Estimates from a network trained on simulations for materials that may not exist

Zn4N2S in Cmcm by ML-r2SCAN => elastic constant (C13) 64 GPa
C11H9Br2Y3O in P-1, triclinic by ML-r2SCAN+rVV10 shifted to the HSE06 gap => Abbe number 16